Surrogate-model predictions for known or invented materials:

* Co3Pd5 in Cmmm: ML-DFT (r2SCAN) shear modulus μ 68 GPa